NaAlF4 in P4/mbm was studied in ML-r2SCAN, where its average LO phonon energy equals 54.6 meV.
AgCd2Hf3 in P4/mmm, #123 was studied in ML-r2SCAN, where its optical reflectivity R at 650 nm equals 54.1 %.
Within ML-r2SCAN, AlPtHo in Pnma, #62 is found to have a cell volume per atom of 19.2 A^3/atom.
AgAs4O6At in P4/mnc, #128 was studied in ML-r2SCAN+rVV10, where its hole effective mass along c equals 2.70 m₀.
Within ML-r2SCAN, Au3ScSi2 in C2/m, #12 is found to have an optical reflectivity R at 450 nm of 53.0 %.
Within ML-r2SCAN, Ta2Au2GaSb in I-42d is found to have a sub-bandgap reflectance of 0.411.
Within ML-r2SCAN, Rh3Mo2La in P4/mmm, #123 is found to have an ε2 at 0.5 eV excluding the intraband (Drude) term of 75.
AlPd6FeB in R-3m, #166 was studied in ML-r2SCAN, where its K/μ equals 3.20.
Within ML-r2SCAN, Pt6Zn6La in Immm, #71 is found to have an abs. cross section per particle volume (small sphere in water, 700–1350 nm) of 4.46 μm²/μm³.
Mo4NaK3As4 in F-43m, #216 was studied in ML-r2SCAN, where its phonon free energy at 1000 K equals -402 meV atom⁻¹.
Within ML-r2SCAN, SnCoPt3 in C2/c, #15 is found to have a resistivity scaling figure of merit ρλ for the best axis of 11.5 ×10⁻¹⁶ Ω m².
Within ML-HSE06 with spin–orbit coupling, MgS/Zn0.875Mg0.125Se on GaAs(001) is found to have a predicted energy gap of MgS of 4.58 eV.
Within ML-r2SCAN, Ni3Pd8 in C2/m, #12 is found to have a real dielectric function ε1(633 nm) of -15.6.
Li2KP3O9 in P-1, #2 was studied in ML-r2SCAN with spin–orbit coupling, where its VB spin-splitting coefficient α equals 0.0000 eV Å.
Within ML-r2SCAN, GaRuIrV in F-43m, #216 is found to have an abs. cross section per particle volume (small sphere in water, 400–700 nm) of 6.47 μm²/μm³.
Within ML-r2SCAN+U, MnK2O3 in Cmcm, #63 is found to have a maximum integrated spin magnetization within an atomic sphere of 2.43 μB.
PbMg6O8 in Fm-3m, #225 (temperature: 300 K) was studied in ML-r2SCAN+U, where its constant-volume heat capacity equals 2.97 MJ/(m³ K).
CsBi2O3F in P21/m was studied in ML-r2SCAN+rVV10, where its width of the widest forbidden frequency range between phonon bands equals 14 cm-1.
Within ML-r2SCAN, C22H19CuN3O5S in P1, #1 (temperature: 300 K) is found to have a median relaxation time τ of the heat carriers of 3.96 ps.
Within ML-r2SCAN, ZnPd2Hf in I4/mmm, #139 is found to have a stiffness coefficient c44 of 71.1 GPa.
Within ML-r2SCAN, Sc16Pt3 in Ccce, #68 is found to have a ħω_p,min of 1.06 eV.
Within ML-r2SCANh, Ti15PtZn4Ba12O48 in Cm, #8 is found to have a density ρ of 5.80 g/cm^3.
MgNiP2O7 in Cc was studied in ML-r2SCAN+U, where its splitting between the top valence band and the next same-spin band equals 0.008 eV.
Within ML-r2SCAN, NiRh3Ga4 in Fmmm is found to have a Young's modulus E of 160 GPa.